Machine-learning estimates, not calculations

With surrogate r²SCAN+rVV10, we obtain for P2/c InTaO4(010) on I222 Ag2BaSnS4(001) a work of separation of 0.61 J/m^2. With surrogate r²SCAN+rVV10, we obtain for Ti4O5(001) (I4/m) deposited on TiN(100) (Fm-3m) a work of separation of 3.32 J/m^2. With surrogate r²SCAN+rVV10, we obtain for TbTe(100) (Fm-3m) deposited on ScGe2(010) (Cmcm) a work of separation of 1.32 J/m^2. Calculations on Pmmn Cu3Sn(100) on P63mc AlN(11-20) with surrogate r²SCAN+rVV10 (remark: this method failed a lab check: work of separation) yield a work of separation of 1.63 J/m^2.